Estimated by a model fitted to DFT

Crystal	Functional	Remark	Ideal work of separation [J/m^2]
WC-type MoP(0001)/rock-salt LiI(110)	surrogate r2SCAN+rVV10	this method failed a lab check: work of separation	1
hexagonal Cr2AlC(0001)/1T'-MoTe2(001)	surrogate r2SCAN+rVV10	-	2
orthorhombic YGe3(010)/hexagonal Ti2InN(0001)	surrogate r2SCAN+rVV10	-	3.9
P6/mmm ZrB2(11-20) on Fm-3m Au(111)	surrogate r2SCAN+rVV10	-	3
tetragonal Hf5Te4(110)/tetragonal Pd4Se(110)	surrogate r2SCAN+rVV10	-	2.5
rhombohedral Y2C(0001)/monoclinic TaTe2(20-1)	surrogate r2SCAN+rVV10	-	2.4
tetragonal BaNb4O6(001)/cubic BaS(100)	surrogate r2SCAN+rVV10	this method failed a lab check: work of separation	0.7
tetragonal SnO2(110)/cubic CdTe(110)	surrogate r2SCAN+rVV10	-	1
hexagonal NbSe2(0001)/bcc W(110)	surrogate r2SCAN+rVV10	-	2
C15 MgCu2(111)/cubic Rb2O(111)	surrogate r2SCAN+rVV10	this method failed a lab check: work of separation	1.4
Pm-3m LiTl(110) on I4/mmm Ba2HfS4(001)	surrogate r2SCAN+rVV10	this method failed a lab check: work of separation	0.8
rhombohedral CdCN2(11-20)/ferroelectric orthorhombic ZrO2(210)	surrogate r2SCAN+rVV10	-	1.4
tetragonal V3B2(201)/monoclinic As2S3(010)	surrogate r2SCAN+rVV10	this method failed a lab check: work of separation	2.6
cubic ZnSe(100)/orthorhombic BiInO3(110)	surrogate r2SCAN+rVV10	-	0.8
stannite Cu2CdGeTe4(001)/tetragonal Ba2CaWO6(001)	surrogate r2SCAN+rVV10	-	1
fcc Rh(111)/hexagonal CdSe(11-20)	surrogate r2SCAN+rVV10	this method failed a lab check: work of separation	1.7
hexagonal Re(10-11)/tetragonal SrMoO4(101)	surrogate r2SCAN+rVV10	this method failed a lab check: work of separation	0.9
Pm-3m Ni3Ge(111) on Fd-3m C(111)	surrogate r2SCAN+rVV10	this method failed a lab check: work of separation	5.5
hexagonal BaAg5(0001)/cubic ScB12(111)	surrogate r2SCAN+rVV10	-	2.6
cubic Ir(100)/orthorhombic P(010)	surrogate r2SCAN+rVV10	this method failed a lab check: work of separation	3.6
hexagonal LiPd(0001)/tetragonal Hf3Ge2(100)	surrogate r2SCAN+rVV10	-	3.7
B2 TiRe(110)/orthorhombic AlGaN2(010) [wurtzite (10-10)]	surrogate r2SCAN+rVV10	this method failed a lab check: work of separation	3.2
Fm-3m Co2MnGa(110) on Fm-3m CaO(100)	surrogate r2SCAN+rVV10	this method failed a lab check: work of separation	1.1
α2-Ti3Al(10-10)/orthorhombic ZrSi(001)	surrogate r2SCAN+rVV10	-	3.3
orthorhombic Ca2Ge(100)/cubic PbS(100)	surrogate r2SCAN+rVV10	-	1.2
γ′-Cu3Al(001)/β-Mo2N(100)	surrogate r2SCAN+rVV10	-	3
hexagonal MgB2(10-11)/rhombohedral Ba2BiSbO6(11-20)	surrogate r2SCAN+rVV10	this method failed a lab check: work of separation	2.5
hexagonal Y5Ge3(10-10)/orthorhombic IrSi(101)	surrogate r2SCAN+rVV10	-	3.4
I41/a BaMoO4(112) on P21/c ZnAs2(100)	surrogate r2SCAN+rVV10	-	0.6
bcc Na(110)/tetragonal SrNb4O6(001)	surrogate r2SCAN+rVV10	-	1
α-MoGe2(001)/orthorhombic W2C(101)	surrogate r2SCAN+rVV10	-	4.5
ZrSi2-type HfGe2(010)/tetragonal VNi3(112)	surrogate r2SCAN+rVV10	-	3.8